ML-r2SCAN predicts that monoclinic Al2Zn2Ag15Sb in Pm has a −ε′/ε″ (633 nm) of 1.35.
ML-r2SCAN gives tetragonal Y5RuNi4 in P4/mmm a −ε′/ε″ (633 nm) of 0.26.
ML-r2SCAN predicts that orthorhombic ScIn3Ga8Pd8 in Cmmm has a −ε′/ε″ (633 nm) of 0.39.
ML-r2SCAN gives Au3PdPt in Cmcm a −ε′/ε″ (633 nm) of 0.46.
ML-r2SCAN predicts that orthorhombic Zr39W13S12 in Amm2 has a −ε′/ε″ (633 nm) of 0.02.
ML-r²SCAN+rVV10 predicts that rhombohedral Al3Te4 in R-3m has a −ε′/ε″ (633 nm) of 0.01.
ML-r2SCAN gives Ca2Rh4GaAs3 in P-4m2 a −ε′/ε″ (633 nm) of 0.37.
ML-r2SCAN predicts that Co2AgZn9 in P4/mmm has a −ε′/ε″ (633 nm) of 0.27.